| Compound | Theory | Remark | Φ_m,eff [eV] |
|---|---|---|---|
| a-ZrO2 with a crystalline TiNiN2 metal gate | ML-r²SCAN | a learned potential made the glass; this method failed a lab check | 4.1 |
| a-Al2O3 with a Cd metal gate | ML-r²SCAN | a learned potential made the glass; this method failed a lab check | 3.8 |